Estimated by a model fitted to DFT

Q: What does surrogate r2SCAN+rVV10 give for a film of Pt₂Si(101) on Al(111)?
A: The work of separation is 2.92 J/m^2.

Q: What does surrogate r2SCAN+rVV10 give for Sn(100) on O-ended PtCoO2(01−11) (delafossite structure) (remark: this method has passed no lab check, and failed one on pairs that react)?
A: The work of separation is 1.89 J/m^2.

Task: estimate the surrogate r2SCAN+rVV10 result for a film of Nb₃Te(100) on PdCoO₂(0001).
Answer: work of separation 4.8 J/m^2

Q: What does surrogate r2SCAN+rVV10 give for a film of Zr₂Se(110) on PdTe(0001)?
A: The work of separation is 3.17 J/m^2.

Task: estimate the surrogate r2SCAN+rVV10 result for Pnma PbBr2(001) on Fm-3m K2SiF6(111).
Answer: work of separation 0.18 J/m^2

Q: What does surrogate r2SCAN+rVV10 give for a film of Ir(111) on ReO₃(110) (remark: this method has passed no lab check, and failed one on pairs that react)?
A: The work of separation is 0.91 J/m^2.

Q: What does surrogate r2SCAN+rVV10 give for F-43m CdS(110) on Pnma SrSnO3(010)?
A: The work of separation is 1.09 J/m^2.

Task: estimate the surrogate r2SCAN+rVV10 result for a film of Ba₂NF(101̄4) on cubic CdS(110).
Answer: work of separation 0.92 J/m^2

Q: What does surrogate r2SCAN+rVV10 give for a film of V₃Si(100) on MgCO₃(101̄4) (remark: this method failed a lab check: work of separation)?
A: The work of separation is 0.98 J/m^2.

Task: estimate the surrogate r2SCAN+rVV10 result for a film of ZrIr₃(100) on hexagonal Co(0001).
Answer: work of separation 4.61 J/m^2

Task: estimate the surrogate r2SCAN+rVV10 result for a film of TaRu(111) on Pt(110).
Answer: work of separation 6.72 J/m^2

Q: What does surrogate r2SCAN+rVV10 give for a film of RbCaF₃(100) on SnO(001)?
A: The work of separation is 0.18 J/m^2.

Q: What does surrogate r2SCAN+rVV10 give for a film of AuZn(111) on Ni₃C(011̄2)?
A: The work of separation is 3.45 J/m^2.

Q: What does surrogate r2SCAN+rVV10 give for C2/c Cu6Sn5(100) on Pm-3m Ni3Si(110)?
A: The work of separation is 3.44 J/m^2.

Task: estimate the surrogate r2SCAN+rVV10 result for Fm-3m Co2MnSi(110) on Pm-3m PaIr3(100).
Answer: work of separation 4.51 J/m^2

Q: What does surrogate r2SCAN+rVV10 give for P21/m Ir4Si5(001) on Imma Zn2SnO4(101) [spinel (111)] (remark: this method failed a lab check: work of separation)?
A: The work of separation is 2.26 J/m^2.

Task: estimate the surrogate r2SCAN+rVV10 result for a film of CoPt(100) on NbGa₃(001).
Answer: work of separation 4.06 J/m^2

Q: What does surrogate r2SCAN+rVV10 give for Fd-3m LaRu2(110) on P63/mmc Ta2AlC(0001)?
A: The work of separation is 4.8 J/m^2.

Task: estimate the surrogate r2SCAN+rVV10 result for a film of LaCu₂(0001) on Ru₇B₃(0001).
Answer: work of separation 3.8 J/m^2

Task: estimate the surrogate r2SCAN+rVV10 result for a film of MgO(100) on SrHBr(001).
Answer: work of separation 0.27 J/m^2

Q: What does surrogate r2SCAN+rVV10 give for P6/mmm ThNi2(10-10) on Im-3 IrP3(110) (remark: this method failed a lab check: work of separation)?
A: The work of separation is 4.14 J/m^2.

Task: estimate the surrogate r2SCAN+rVV10 result for a film of NdTe(100) on RbF(100) (remark: this method failed a lab check: work of separation).
Answer: work of separation 0.31 J/m^2

Q: What does surrogate r2SCAN+rVV10 give for a film of AuSn(101̄1) on Ba₂ZnAs₂(010) (remark: this method failed a lab check: work of separation)?
A: The work of separation is 1.16 J/m^2.

Task: estimate the surrogate r2SCAN+rVV10 result for a film of WB₂(0001) on ZrSiSe(001).
Answer: work of separation 2.21 J/m^2